Values estimated by a neural network for possibly hypothetical materials (not simulated directly).

CaMgY4Se8 [P21/m] | ML-HSE06 hybrid DFT | electronic permittivity: 6.03
tetragonal ordered Sr₀.₅Ca₁.₅ZnGe₂O₇ [P4̄2₁m] | ML-HSE06 hybrid DFT | electronic permittivity: 3.01
NaAl2Ga5Au2S12 [P-1] | ML-HSE06 hybrid DFT | electronic permittivity: 5.18
tetragonal KSr₂Nb₃O₁₀ [P4/mmm] | ML-r2SCAN meta-GGA | electronic permittivity by r2SCAN: 4.31
trigonal InWO₄ [P3̄m1] | ML-r2SCAN meta-GGA | electronic permittivity: 3.50
monoclinic ordered Cs₀.₅K₀.₅TlRe₂O₈ [C2/c] | ML-HSE06 hybrid DFT | electronic permittivity: 2.95
MgAl2SiO6 [P212121] | ML-r2SCAN meta-GGA | electronic permittivity by r2SCAN: 2.91
ordered inverse spinel Mg₂VO₄ [P4₁22] | ML-HSE06 hybrid DFT | electronic permittivity: 3.72
MgBeZn2Sn4P8 [P4] | ML-HSE06 hybrid DFT | electronic permittivity: 9.2
triclinic SrPtTi₇O₁₆ [P1] | ML-PBE0 | electronic permittivity: 4.84
monoclinic Sr₂EuVO₆ [P2₁/c] | ML-r2SCAN and HSE06 | electronic permittivity: 4.66
monoclinic Ba₂NdY₂Rh₃S₁₁ [P2₁/m] | ML-r2SCAN meta-GGA | electronic permittivity: 8.5
monoclinic In₈Ge₄Se₁₅O₅ [P2₁/m] | ML-r2SCAN and r2SCAN+rVV10 | electronic permittivity: 6.40
Mg2Mn2V2O9 [P21] | ML-HSE06 hybrid DFT | electronic permittivity: 4.16
orthorhombic AgAl(SeO₃)₂ [Pna2₁] | ML-r2SCAN and HSE06 | electronic permittivity: 3.41
monoclinic V₂Te₃O₈ [C2/c] | ML-HSE06 hybrid DFT | electronic permittivity: 4.52
hexagonal Ca₂SmTaO₆ [P6̄m2] | ML-HSE06 hybrid DFT | electronic permittivity: 3.69
tetragonal LaCrPdF₁₀ [I4̄2m] | ML-HSE06 hybrid DFT | electronic permittivity: 2.58
orthorhombic sodium tantalate [Pmc2₁] | ML-r2SCAN meta-GGA | electronic permittivity: 4.52
monoclinic RbInHfO₄ [P2₁/m] | ML-HSE06 hybrid DFT | electronic permittivity: 3.25
monoclinic Ga₂Ge₂O₇ [C2/m] | ML-r2SCAN meta-GGA | electronic permittivity: 3.55
NaAl2Si4Ag2BiSe14 [P321] | ML-r2SCAN and r2SCAN+rVV10 | electronic permittivity: 6.48
rhombohedral CdIn₄Sb₄Se [R3m] | ML-r2SCAN and r2SCAN+rVV10 | electronic permittivity: 13.4
trigonal YGaIrO₆ [P3̄1c] | ML-r2SCAN and HSE06 | electronic permittivity: 5.92